Short answer: ML-estimated bandgap of Ni2W3O8 is 1.7 electron volts.
Short answer: ML-estimated bandgap of TaFePdO6 is 1.4 electron volts.
Short answer: ML-estimated bandgap of YbTbTe3 is 1.4 electron volts.
Short answer: ML-estimated bandgap of SrNd0.04Er1.96O4 is 5.4 electron volts.
Short answer: ML-estimated bandgap of BeSeO4 is 6.0 electron volts.
Short answer: ML-estimated bandgap of Sn3Se4 is 0.8 electron volts.